Learned estimates of DFT results for possibly hypothetical materials (not first-principles results)

## Ag(111) on CaZrO3(001) (orthorhombic perovskite structure)
ML-r²SCAN+rVV10 with HSE06 band edges results
electron injection barrier: 2.10 eV

## magnesium oxide (001) covered by copper(001)
ML-r²SCAN+rVV10 with HSE06 band edges results
electron injection barrier: 3.48 eV

## indium tantalate (010) covered by iron(110)
ML-r²SCAN+rVV10 with HSE06 band edges results
electron injection barrier: 1.44 eV

## Pd(111) on YVO4(110) (zircon structure)
ML-r²SCAN+rVV10 with HSE06 band edges results
electron injection barrier: 0.76 eV

## tantalum(V) nitride (011) covered by Pt3Sn(111)
ML-r²SCAN+rVV10 with HSE06 band edges results
electron injection barrier: 0.43 eV

## lanthanum aluminate (10−10) covered by rhodium(111)
ML-r²SCAN+rVV10 with HSE06 band edges results
electron injection barrier: 2.40 eV

## La-ended lanthanum oxyorthosilicate (010) covered by ruthenium aluminide (110)
ML-r²SCAN+rVV10 with HSE06 band edges results
electron injection barrier: 2.38 eV

## calcium fluoride (110) covered by tin(100)
ML-r²SCAN+rVV10 with HSE06 band edges results
electron injection barrier: 4.35 eV

## Ir(001) on Bi2O3(−101) (bismite structure)
ML-r²SCAN+rVV10 with HSE06 band edges results
electron injection barrier: 1.79 eV

## BaO-ended barium zirconate (001) covered by zinc(0001)
ML-r²SCAN+rVV10 with HSE06 band edges results
electron injection barrier: 1.56 eV

## Pt(001) on NaCl(110) (rock salt structure)
ML-r²SCAN+rVV10 with HSE06 band edges results
electron injection barrier: 3.14 eV

## CuAu(101) on KTaO3(110) (cubic perovskite structure)
ML-r²SCAN+rVV10 with HSE06 band edges results
electron injection barrier: -0.17 eV

## magnesium orthosilicate (100) covered by magnesium(0001)
ML-r²SCAN+rVV10 with HSE06 band edges results
electron injection barrier: 2.28 eV

## Pt(111) on Y2SiO5(001) (X2 oxyorthosilicate structure)
ML-r²SCAN+rVV10 with HSE06 band edges results
electron injection barrier: 4.21 eV

## Co(0001) on Li3PO4(110) (lithiophosphate structure)
ML-r²SCAN+rVV10 with HSE06 band edges results
electron injection barrier: 4.71 eV

## tungsten trioxide (001) covered by tantalum(110)
ML-r²SCAN+rVV10 with HSE06 band edges results
electron injection barrier: -0.04 eV